Output of a DFT surrogate for materials that may not exist (not simulated directly):

| Formula | Space group | Theory | Bulk modulus [GPa] |
|---|---|---|---|
| trigonal In2Rh3Mn | P-3m1 | ML-r2SCAN | 175 |
| orthorhombic Al2BaTe2Se2 | Cccm | ML-r2SCAN+rVV10 | 28 |
| monoclinic Zn11Al7Ta2La6 | P2_1/m | ML-r2SCAN | 76 |
| tetragonal PaLaO | P4/nmm | ML-r2SCAN | 92 |